Estimates only: a machine-learned model predicted what each named method would give, and no value below is a calculation or measurement. Some random noise has been added.

For a vacancy of Si next to interstitial Ni in diamond cubic Si (Fd-3m), the binding energy (positive if they attract) (between neutral defects) at the estimated DFT-HSE06 level of theory is about 3.6 eV.
Entry for the C_i defect held at a vacancy with four In on neighbouring lattice sites in diamond-cubic Ge (Fd-3m) (remark: all defects neutral): estimated DFT-HSE06 binding energy of the added interstitial = 3.0 eV.
In estimated DFT-HSE06, the interstitial-to-cluster binding energy associated with a single Fe interstitial attached to the vacancy-centred ZnV cluster in diamond-cubic Ge (Fd-3m) (remark: all defects neutral) is about 3.1 eV.
The incremental binding energy (separate cluster and interstitial minus the combined complex, all neutral) obtained with estimated DFT-HSE06 for a single Al interstitial attached to a complex of one vacancy and one S on adjoining lattice sites in diamond-cubic germanium is 4.73 eV.
Estimated DFT-HSE06 puts the binding energy (positive if they attract) (between neutral defects) for the (V_Si + In_Ge) complex in zinc-blende Si0.5Ge0.5 (an ordered alloy) at about 2.0 eV.
In the estimated DFT-HSE06 description of W on Si's site next to interstitial Cu in zinc-blende SiGe (F-43m, an ordered alloy), the binding energy of the complex (neutral defects, isolated defects minus complex) is 1.8 eV.
If you need the interstitial-to-cluster binding energy for the Zn_i defect attached to a vacancy decorated with one B on adjacent substitutional sites in diamond-cubic germanium (remark: all defects neutral), estimated DFT-HSE06 gives 4.66 eV.
The estimated DFT-HSE06 prediction for the complex binding energy for neutral defects (energy cost of separating the pair) of the indium–tungsten complex (In_{Ge}–W_{i}) in diamond-cubic Ge (Fd-3m) is 1.4 eV.
The neutral-interstitial binding energy obtained with estimated DFT-HSE06 for one S atom in an interstitial position attached to a vacancy with one Sb on neighbouring lattice sites in diamond cubic Si (Fd-3m) is about 4.3 eV.
What does estimated DFT-HSE06 give for the pair binding energy for neutral pair from neutral constituents (positive means attraction) of B on Si's site next to Sr on Si's site in zinc-blende SiGe (F-43m, an ordered alloy)? 1.1 eV.
The estimated DFT-HSE06 prediction for the binding energy (positive if they attract) (between neutral defects) of the (F_{i}–La_{Si}) defect complex in Si is 2.5 eV.
System: the complex formed by a Li interstitial defect and Ni at the Ge position in zincblende GeSi (an ordered alloy); functional: estimated DFT-HSE06; association energy (positive means attraction) for neutral pair from neutral constituents: about 1.5 eV.
Q: What is the estimated DFT-HSE06 pair binding energy (energy cost of separating the pair) for neutral defects for Pt on Si's site next to Sb on Si's site in zinc-blende SiGe (F-43m, an ordered alloy)? A: 1.08 eV.
Estimated DFT-HSE06 | the Au–Ni complex (Au(Ge)–Ni(Ge)) in α-Ge | Eb (neutral defects, isolated defects minus complex) | 0.4 eV
